Machine-learning estimates, not calculations

* monoclinic HfO2 (space group P21/c), complex of substitutional Mg on the Hf site and substitutional Na on the Hf site at nearest-neighbour separation: ML-HSE06 Fermi-level-dependent binding energy at mid-gap -1.1 eV
* Hf0.5Zr0.5O2 in hafnia's polar orthorhombic form, with Hf and Zr in alternate (001) planes, nearest-neighbour pair of a single O interstitial and Sc occupying one Zr site: ML-predicted HSE06 binding energy with the Fermi level at mid-gap -0.04 eV
* 3C-SiC (space group F-43m), complex of a single O atom replacing C and the Ga-on-C substitution at nearest-neighbour separation: surrogate HSE06 Fermi-level-dependent binding energy at the conduction band's bottom 1.09 eV
* monoclinic Ga2O3, nearest-neighbor pair of a Cl_i interstitial and K at a Ga site: ML-predicted HSE06 binding energy (positive if they attract) (K_Ga(-2) + Cl_i(0) → K_Ga–Cl_i(-2)) 0.68 eV
* wurtzite GaN, interstitial Na and the N vacancy side by side: ML-HSE06 binding energy (positive if they attract) (v_N(0) + Na_i(+1) → v_N–Na_i(+1)) 0.54 eV
* diamond, Sn on C's site next to interstitial Na: surrogate HSE06 energy lowering upon pairing, Sn_C(0) + Na_i(+1) + 2 e⁻ → Sn_C–Na_i(-1) 0.46 eV
* cubic BN, indium replacing a boron atom next to zinc in place of one boron atom: ML-predicted HSE06 pair binding energy for a Fermi level at the conduction band's bottom -0.34 eV